Approximate values from a learned model for real and hypothetical materials

[ML-DFT-r2SCAN] VCu₂RbTe₄ [No. 40]: hole density-of-states effective mass = 1.16 m0
[ML-r²SCAN+U] MnAsMoO₆ [No. 102]: hole density-of-states effective mass = 5.2 m0
[ML-r²SCAN+rVV10] C₅H₉NO₄ [No. 72]: hole density-of-states effective mass = 10.9 m0
[ML-DFT-r2SCAN] MoTiK₂N₄ [No. 82]: hole density-of-states effective mass = 2.73 m0
[ML-DFT-r2SCAN] IrTlLi₆B₆ [No. 166]: hole density-of-states effective mass = 1.99 m0
[ML-DFT-r2SCAN] RbCs₃P₂F₁₄ [No. 111]: hole density-of-states effective mass = 22.2 m0
[ML-r²SCAN+rVV10] Al₂MgTe₄ [No. 7]: hole density-of-states effective mass = 2.34 m0
[ML-r²SCAN+rVV10] SbSe₂H [No. 6]: hole density-of-states effective mass = 1.11 m0
[ML-DFT-r2SCAN] TiCoNaSe₃ [No. 11]: hole density-of-states effective mass = 3.9 m0
[ML-r²SCAN+rVV10] ThLiCsS₃ [No. 63]: hole density-of-states effective mass = 5.4 m0
[ML-r²SCAN+rVV10] Be₃SiPS₂Cl₃ [No. 24]: hole density-of-states effective mass = 2.94 m0
[ML-DFT-r2SCAN] Be₁₀Ba₂B₁₀O₂₇ [No. 33]: hole density-of-states effective mass = 9.7 m0
[ML-DFT-r2SCAN] BiZnPO5 [P21/c]: hole density-of-states effective mass = 5.4 m0
[ML-DFT-r2SCAN] K5Na13Ba9O18 [P31m]: hole density-of-states effective mass = 9.6 m0
[ML-r²SCAN+rVV10] ZrTlLiCl₆ [No. 149]: hole density-of-states effective mass = 0.90 m0
[ML-r²SCAN+rVV10] HfAgRbCl₆ [No. 163]: hole density-of-states effective mass = 22.1 m0